crystal  symmetry  functional  remark  result
C5H9NO  P21/c  ML-r²SCAN+rVV10  -  shear modulus 6.0 GPa
Sb3Ir on amorphous SiO2  -  ML-r²SCAN  a learned potential made the glass; this method failed a lab check  effective work function 4.47 eV